ML estimates for possibly hypothetical materials.

When amorphous Zr0.62Zn0.38O0.53N0.73 is calculated with ML-r²SCAN with HSE06's shift (remark: a learned potential made the glass; this method failed a lab check), the estimated Tauc gap is 2.8 eV.

We ran ML-r2SCAN on NiZn on InAs(001) and found that its interface energy is 0.9 J m-2.

When amorphous Si0.95Sc0.05O1.83N0.1 is calculated with ML-r2SCAN (remark: a learned potential made the glass), the formation energy per atom (ΔEf) is -2.8 eV per atom.

We ran ML-HSE06 + SOC on the InxAl1−xP (x = 0.75)/HgxCd1−xS (x = 0.3125) heterojunction, (001) orientation, at the in-plane lattice constant of InP (remark: this method failed a lab check) and found that its valence band offset (In0.75Al0.25P relative to Hg0.3125Cd0.6875S) is 0.5 eV.

When C2/m CuAl(001) on I41/amd Sn(100) is calculated with ML-r²SCAN+rVV10 (remark: this method failed a lab check), the work of separation per unit area is 1.9 J m-2.

When amorphous ZrO2-TeO2 (molar ratio 58:42) is calculated with ML-r2SCAN (remark: a learned potential made the glass), the ε(0) is 19.

We ran ML-r²SCAN+rVV10 with HSE06 band edges on a CdTe (100)/Si (100) stack, coincidence cell 3 and found that its valence band offset (CdTe relative to Si) is -0.4 eV.

When a neutral vacant In site in tetragonal LaAg2In2 [I4/mmm, #139] (at the In-rich extreme) is calculated with ML-r2SCAN, the E_f is 1.5 eV.

When monoclinic CaBeB2O5 [P21/c, #14] is calculated with ML-r2SCAN, the electronic part of the relative permittivity at the r²SCAN level is 2.9.

When the (201) surface of PbBaO2 [C2/m] is calculated with ML-r2SCAN, the surface energy γ is 0.3 J m-2.

When monoclinic PH12C11N3O6 [P21/c, #14] is calculated with ML-r²SCAN+rVV10, the formation energy from the elements is -0.4 eV per atom.

We ran ML-r²SCAN+rVV10 on amorphous La47Ti33C20 oxide (remark: a learned potential made the glass) and found that its formation energy per atom (E_form) is -3.4 eV per atom.

When triclinic Sr2ZrWO6 [P-1, #2] is calculated with ML-r²SCAN+U, the formation energy from the elements is -3.1 eV per atom.

We ran an ML model of a dielectric-dependent hybrid + SOC on the NaNbO3/NaTaO3 heterojunction, (001) orientation, at the in-plane lattice constant of SrTiO3 (remark: this method failed a lab check) and found that its conduction band offset (NaTaO3 relative to NaNbO3) is 0.7 eV.

We ran ML-r²SCAN+rVV10 with HSE06 band edges on Pb(001) on BaSO4(100) (baryte structure) and found that its Ec − EF at the interface is 3.1 eV.

We ran ML-HSE06 on a (1 1 0) slab of monoclinic CuInW2O8 [C2/c, #15] (from the bulk band edges) and found that its ionization potential is 6.2 eV.

We ran ML-r2SCAN on a (0001) slab of hexagonal BSe2 [P63/mmc, #194] and found that its surface energy γ is 0.1 J m-2.

We ran ML-r²SCAN+rVV10 on SiAs4Se8 [C222] and found that its static relative permittivity is 17.

When triclinic Nb2PO6 [P-1, #2] is calculated with ML-r²SCAN+U, the average linear thermal expansion coefficient at 300 K is 3 ppm/°C.

We ran ML-r²SCAN+rVV10 with HSE06 band edges on a Hf (0001) contact to monolayer MoSe2 (remark: this method failed a lab check) and found that its Ec − EF at the interface is 0.8 eV.

We ran ML-HSE06 + SOC on the InAs1−xSbx (x = 0.0625)/GaAs1−xSbx (x = 0.875) heterojunction, (001) orientation, at the in-plane lattice constant of InAs0.8125Sb0.1875 (remark: this method failed a lab check) and found that its conduction band offset (GaAs0.125Sb0.875 relative to InAs0.9375Sb0.0625) is 0.7 eV.

When In2SnGeO7 [P-1] is calculated with ML-HSE06, the estimated E_gap is 3.0 eV.

We ran ML-HSE06 on triclinic CaMoF6 [P-1, #2] and found that its electronic contribution to the dielectric constant is 2.1.

We ran ML-r2SCAN on amorphous Y90Nb10 oxide (remark: a learned potential made the glass) and found that its ε(0) is 20.

When Ba5B4TeO14 [R3m] is calculated with ML-r2SCAN, the formation energy from the elements is -2.8 eV per atom.

We ran ML-r2SCAN on amorphous SiO2–MgO–TiO2 (41 mol% SiO2, 36 mol% MgO, 23 mol% TiO2) (remark: a learned potential made the glass) and found that its formation energy per atom (ΔEf) is -3.0 eV per atom.

When tetragonal Ba3Cd2Sc2N2S5 [I4/mmm, #139] is calculated with ML-HSE06, the estimated E_gap is 1.8 eV.

We ran ML-HSE06 on Fe replacing Bi in rhombohedral Bi2Se2S [R3m, #160] (remark: further charges may be stable) and found that its E(0/-1) - E_VBM is 0.6 eV.

When a (1 0 0) slab of monoclinic PbNb2O6 [C2/c, #15] is calculated with ML-r2SCAN, the ionization potential is 5.6 eV.

We ran ML-r2SCAN on the ScSb–CdZnTe2 (110) interface and found that its interface energy is 0.1 J m-2.

We ran ML-r2SCAN on the a-HfSiO4–crystalline Pd interface (remark: a learned potential made the glass) and found that its rigid work of separation is 0.6 J m-2.

We ran an ML model of a dielectric-dependent hybrid + SOC on Y0.5Bi0.5Ga0.25Lu0.75O3/AgTa0.25Nb0.75O3 on PbGeO3(001) (remark: this method failed a lab check) and found that its conduction band offset (AgTa0.25Nb0.75O3 relative to Y0.5Bi0.5Ga0.25Lu0.75O3) is -2.1 eV.